# Estimates from a network trained on simulations for materials that may not exist (not first-principles results)

ML-HSE06 with spin–orbit coupling predicts that the junction between Al0.5Ga0.5As0.8125Sb0.1875 and Al0.5625Ga0.4375As0.9375Sb0.0625, pseudomorphic on InP(001) (remark: this method failed a lab check) has a VBM of Al0.5Ga0.5As0.8125Sb0.1875 relative to Al0.5625Ga0.4375As0.9375Sb0.0625 of 0.1 eV.

ML-HSE06 with spin–orbit coupling gives the junction between AlAs1−xSbx (x = 0.1875) and In0.0625Al0.5625Ga0.375Sb, pseudomorphic on GaAs0.3125Sb0.6875(001) (remark: this method failed a lab check) a VBM of AlAs0.8125Sb0.1875 relative to In0.0625Al0.5625Ga0.375Sb of -0.8 eV.

ML-HSE06 with spin–orbit coupling gives the junction between AlxGa1−xSb (x = 0.125) and Al0.75Ga0.25As0.5Sb0.5, pseudomorphic on GaSb(001) (remark: this method failed a lab check) a VBM of Al0.125Ga0.875Sb relative to Al0.75Ga0.25As0.5Sb0.5 of 0.4 eV.

ML-HSE06 with spin–orbit coupling gives Al0.4375Ga0.5625As/In0.0625Al0.25Ga0.6875As0.75P0.25 on Si0.25Ge0.75(001) (remark: this method failed a lab check) a VBM of Al0.4375Ga0.5625As relative to In0.0625Al0.25Ga0.6875As0.75P0.25 of 0.0 eV.